According to ML-r²SCAN, Hf2CRu5Si2 (space group P31m) has an opaque-surface solar absorptance α_sol of 50 %.

According to ML-r²SCAN, Ca5Ir6Zn (space group Immm) has an opaque-surface solar absorptance α_sol of 36 %.

At the ML-r²SCAN level, Li6Ta5Pd9 (space group I4/mmm) shows an opaque-surface solar absorptance α_sol of 40 %.

At the ML-r²SCAN level, Ti4C2SbTe (space group P-6m2) shows an opaque-surface solar absorptance α_sol of 44 %.